Estimated by a model fitted to DFT

formula	functional	remark	interface separation energy [J m-2]
R-3m B13C2(01-12) on P-3m1 TiS2(0001)	ML-estimated r2SCAN+rVV10	this method failed a lab check: work of separation	1.68
P-3m1 CaMg2Sb2(0001) on I4mm Pb2ZrTiO6(110) [perovskite (100)]	ML-estimated r2SCAN+rVV10	-	1.33
Fm-3m Cu(100) on I-42d ZnSnAs2(100)	ML-estimated r2SCAN+rVV10	this method failed a lab check: work of separation	1.92
rhombohedral PdCoO2(01-12) on top of SiO2(100) (P4_12_12)	ML-estimated r2SCAN+rVV10	this method failed a lab check: work of separation	1.89
hcp Lu(0001) on top of NaCl-type NdTe(100)	ML-estimated r2SCAN+rVV10	-	1.62
P-3m1 ZrS2(0001) on I-42m Cu2CdGeTe4(001)	ML-estimated r2SCAN+rVV10	-	0.37
CsCl-type TlCl(100) on top of hexagonal LaSeF(10-10)	ML-estimated r2SCAN+rVV10	-	0.29
cubic CrN(100) on top of cubic ZnFe2O4(100)	ML-estimated r2SCAN+rVV10	-	2.09